Estimated by a model fitted to DFT

* Os(0001) bonded to TaN-ended Ta2N(11−21): ML-predicted r2SCAN+rVV10 (remark: this method has passed no lab check, and failed one on pairs that react) work of separation 5.16 J/m²
* B13C2(0001)/LaRh2(111): ML-predicted r2SCAN+rVV10 work of separation 4.26 J/m²
* Ti2InN(10-10)/TaB2(10-11): ML-predicted r2SCAN+rVV10 work of separation 1.75 J/m²
* Rb2P3(001)/Li2ZrF6(10-10): ML-predicted r2SCAN+rVV10 work of separation 0.24 J/m²
* PtIn2(110)/ZrTe(10-11): ML-predicted r2SCAN+rVV10 work of separation 1.93 J/m²
* IrGe(001)/Ag2BaSnS4(010): ML-predicted r2SCAN+rVV10 (remark: this method failed a lab check: work of separation) work of separation 1.04 J/m²
* Pm-3m FeNi3(100) on Pnma ZrGe(001): ML-predicted r2SCAN+rVV10 work of separation 3.26 J/m²
* HfO2(010) (Pbca)/BaGeF6(10-10): ML-predicted r2SCAN+rVV10 work of separation 0.86 J/m²
* NbSi2(10-10)/hexagonal C(0001): ML-predicted r2SCAN+rVV10 work of separation 0.76 J/m²
* Nb3B4(001)/LaZn(110): ML-predicted r2SCAN+rVV10 work of separation 3.25 J/m²
* CaAg(001)/VB(010): ML-predicted r2SCAN+rVV10 work of separation 2.19 J/m²
* Pt(111)/LuPd(111): ML-predicted r2SCAN+rVV10 work of separation 4.33 J/m²
* Pm-3m CoGa(111) on Pm-3m AuZn(111): ML-predicted r2SCAN+rVV10 work of separation 3.21 J/m²
* Pnnm RuP2(010) on P4/nmm Ba2OTe(001): ML-predicted r2SCAN+rVV10 work of separation 0.52 J/m²
* P4/mmm TiAlN2(001) [rock salt (100)] on P4/mmm TiAl(001): ML-predicted r2SCAN+rVV10 work of separation 4.9 J/m²
* Nb3Te(100)/WS2(0001): ML-predicted r2SCAN+rVV10 (remark: this method failed a lab check: work of separation) work of separation 1.27 J/m²
* MgAu(110)/WB2(0001): ML-predicted r2SCAN+rVV10 work of separation 3.39 J/m²
* SnO(001)/CaP(10-10): ML-predicted r2SCAN+rVV10 work of separation 0.58 J/m²
* Lu(0001)/ilmenite-type CaSnO3(01-12): ML-predicted r2SCAN+rVV10 (remark: this method failed a lab check: work of separation) work of separation 3.71 J/m²
* HfMo2(110)/Y2MoO6(010): ML-predicted r2SCAN+rVV10 (remark: this method failed a lab check: work of separation) work of separation 3.09 J/m²
* Pd2Si(0001)/CoPt(100): ML-predicted r2SCAN+rVV10 work of separation 3.56 J/m²
* BaAu2P4(001)/RbTmO2(10-11): ML-predicted r2SCAN+rVV10 work of separation 0.61 J/m²
* ScPd3(110)/SrTl(110): ML-predicted r2SCAN+rVV10 work of separation 2.79 J/m²
* P63/m Ti3Se4(10-10) on Pm-3m ZrRh3(111): ML-predicted r2SCAN+rVV10 work of separation 2.41 J/m²